{"formula": "Ca5Ag3/AlGaAs2(110) interface", "xc": "ML-r2SCAN", "specific interface energy γi [J/m^2]": -1.18}
{"formula": "HfRh3 on diamond(001)", "xc": "ML-r2SCAN", "specific interface energy γi [J/m^2]": 3.97}
{"formula": "CoAl/6H-SiC(0001) interface", "xc": "ML-r2SCAN", "specific interface energy γi [J/m^2]": 1.71}
{"formula": "Mg2La/InAlP2(001) interface", "xc": "ML-r2SCAN", "specific interface energy γi [J/m^2]": -1.28}
{"formula": "ScCo/Ga2AsSb(110) interface", "xc": "ML-r2SCAN", "specific interface energy γi [J/m^2]": -0.09}
{"formula": "Ni3B on InGaAs2(001)", "xc": "ML-r2SCAN", "specific interface energy γi [J/m^2]": 1.13}
{"formula": "HfSi/AlN(000-1) interface", "xc": "ML-r2SCAN", "specific interface energy γi [J/m^2]": 2.31}
{"formula": "ZrAl3/AlGaN2(000-1) interface", "xc": "ML-r2SCAN", "specific interface energy γi [J/m^2]": 0.46}
{"formula": "ScGe/O-terminated diamond(001) interface", "xc": "ML-r2SCAN", "specific interface energy γi [J/m^2]": -5.62}
{"formula": "ScRh on GaN(10-10)", "xc": "ML-r2SCAN", "specific interface energy γi [J/m^2]": 0.38}
{"formula": "Be4B on AlGaSb2(110)", "xc": "ML-r2SCAN", "specific interface energy γi [J/m^2]": 1.32}
{"formula": "La3Sn7/Si(001) interface", "xc": "ML-r2SCAN", "specific interface energy γi [J/m^2]": 0.59}
{"formula": "Nb on InAlP2(110)", "xc": "ML-r2SCAN", "specific interface energy γi [J/m^2]": -0.29}
{"formula": "RhIn/CdSe(10-10) interface", "xc": "ML-r2SCAN", "specific interface energy γi [J/m^2]": 0.73}
{"formula": "ErH2/AlGaN2(10-10) interface", "xc": "ML-r2SCAN", "specific interface energy γi [J/m^2]": 0.57}
{"formula": "TiPdGe/InAlP2(001) interface", "xc": "ML-r2SCAN", "specific interface energy γi [J/m^2]": 0.49}
{"formula": "VAu2/3C-SiC(110) interface", "xc": "ML-r2SCAN", "specific interface energy γi [J/m^2]": 1.91}
{"formula": "HfGe2 on H-terminated diamond(111)", "xc": "ML-r2SCAN", "specific interface energy γi [J/m^2]": 0.24}
{"formula": "PdBi2 on Si(111)", "xc": "ML-r2SCAN", "specific interface energy γi [J/m^2]": 0.41}
{"formula": "WN/SiGe(110) interface", "xc": "ML-r2SCAN", "specific interface energy γi [J/m^2]": -1.16}
{"formula": "NiSb/Si(111) interface, with As segregation", "xc": "ML-r2SCAN", "specific interface energy γi [J/m^2]": 0.39}
{"formula": "VH2/Si(110) interface", "xc": "ML-r2SCAN", "specific interface energy γi [J/m^2]": 1.03}
{"formula": "Zn/diamond(111) interface", "xc": "ML-r2SCAN", "specific interface energy γi [J/m^2]": 3.29}
{"formula": "ZrOs2/ZnO(10-10) interface", "xc": "ML-r2SCAN", "specific interface energy γi [J/m^2]": -0.97}